Estimates, from a fitted model

Columns: ML-estimated thermal conductivity [W/(m K)]; ML-estimated average atomic volume [Å³/atom]; ML-estimated melting point [K]
AlSe3PO: 1.97 24 913
Bi$_2$Ge$_2$Se$_7$: 0.74 27 925
KCaF3: 4.44 16.8 1409
KAg$_2$Cl$_3$: 0.395 25 648
BiO$_{0.71}$Se$_{0.29}$I: 0.75 27 845
Ca$_{0.06}$La$_{0.96}$Fe$_{0.94}$O$_3$ [Pnma, orthorhombic]: 5.2 12.1 2024
Bi$_3$Os: 2.48 27 941
Zn$_3$InAs$_3$: 2.28 22 1161
Li1.92Cs0.08NdLuF8: 2.90 12.4 1150
Ca2SmSb2: 1.86 31 1849
ErHoSeCl$_4$: 0.95 26 1108
Ba$_{0.22}$Sr$_{0.78}$SnO$_3$ [Pnma, orthorhombic]: 3.09 13.3 2076
GdPSe: 2.11 22 1810
SP$_2$: 8.1 24 666
K$_3$YTl$_2$Mo$_2$O$_{12}$: 1.16 16.2 1191
Fe$_{1.96}$Mg$_{0.04}$SiO$_4$: 2.97 10.8 1614